Na2BeSe2 (space group P21/c) / ML-DFT (r2SCAN) / mean electron mass: 0.28 m_e
B14H16ClIBr2 (space group C2/m) / ML-r²SCAN+rVV10 / mean electron mass: 2.19 m_e
NiBeRb2F6 (space group I4cm) / ML-r²SCAN+U / mean electron mass: 28 m_e
Nb2GeTe10 (space group P2_12_12) / ML-r²SCAN+rVV10 / mean electron mass: 0.64 m_e
Ca2HgN2 (space group I4/mmm) / ML-DFT (r2SCAN) / mean electron mass: 0.81 m_e
BaNb2O4 (space group Pbcm) / ML-DFT (r2SCAN) / mean electron mass: 1.19 m_e
Mg5SiO10B2 (space group Pnma) / ML-r²SCAN+U / mean electron mass: 0.47 m_e
PdMgAgF6 (space group C2/c) / ML-DFT (r2SCAN) / mean electron mass: 5.6 m_e
Ru3Ti2As2 (space group R3m) / ML-DFT (r2SCAN) / mean electron mass: 1.17 m_e
Ti2Y2O5Se2 (space group I4/mmm) / ML-DFT (r2SCAN) / mean electron mass: 0.91 m_e
Ag2CuTiO4 (space group P2/m) / ML-r²SCAN+U / mean electron mass: 1.63 m_e
Ga2CaTe4 (space group I-4) / ML-r²SCAN+rVV10 / mean electron mass: 0.56 m_e
Si5H8N4O6 (space group P-1) / ML-r²SCAN+rVV10 / mean electron mass: 0.61 m_e
W3YBa4O12 (space group Immm) / ML-r²SCAN+U / mean electron mass: 1.18 m_e
Li2ZrCl6 (space group R-3) / ML-r²SCAN+rVV10 / mean electron mass: 4.6 m_e
C4H6AgN3 (space group I-42d) / ML-r²SCAN+rVV10 / mean electron mass: 2.29 m_e